Estimates, from a fitted model

For each compound: ML-estimated melting point [K]; ML-estimated enthalpy of formation ΔH_f [eV per atom]; ML-estimated thermal conductivity [W/(m K)]; ML-estimated bulk modulus [GPa]
CI3: 360 0.33 1.4 9.0
GeBr3: 300 -0.72 1.1 8.5
FeH9C3: 370 -0.06 3.6 16.8
CsLi3S2: 1200 -1.5 2.1 27.7
CaPd: 1300 -0.66 120 62
In2NCl3 [Pbcn]: 840 -1.0 2.4 29.2
VPdIn: 1400 -0.29 6.8 125
Ni7Cu: 1600 -0.04 160 180
PSe0.99Pt0.01: 610 -0.12 2.5 12.8
Cs3TbI6: 990 -1.7 0.43 10.4
TaTi3: 1800 -0.03 13 114
Rh4Se3 [R-3m]: 1400 -0.34 10 138
LiPt3: 1700 -0.36 55 202
CaKF3: 1400 -3.7 4.4 50
PdGa2O4 [Fd-3m]: 1700 -1.8 7.7 197
HgSb2O6: 1400 -1.4 8 135